triclinic C6F4MnN3O4S [#2] by ML-r2SCAN+rVV10 → hole eff. mass 17 m0
monoclinic WMgAcNaN4 [#11], carbon-for-nitrogen substitution, in the growth that favours it most by ML-r2SCAN with HSE06 band edges (remark: further charges may be stable) → energy of defect formation with the Fermi level at the gap centre 1.8 eV
rhombohedral SnSb2Te4 [#166], neutral tellurium-site vacancy, Te-rich by ML-r2SCAN+rVV10 → defect formation energy 1.7 eV
Rb3Cd6CuBi3 [R3m] by ML-r2SCAN+rVV10 → predicted energy gap 0.0 eV
monoclinic W2LaBaON5 [#6] by ML-DFT-r2SCAN → ε∞ (r2SCAN) 9
amorphous SiO2/HfO2 stack with an oxide layer whose cations are 75% praseodymium and 25% tungsten by ML-DFT-r2SCAN (remark: a learned potential made the glass; this method failed a lab check; the HfO2 is largely crystalline) → threshold voltage shift -0.46 V
Sn [Fd-3m], dilute Al solute by ML-DFT-r2SCAN → ΔH_sol (elemental solute reference) 0.4 eV
orthorhombic IrSr3O6 [#65] by ML-DFT-r2SCAN → average electron effective mass 2.5 m0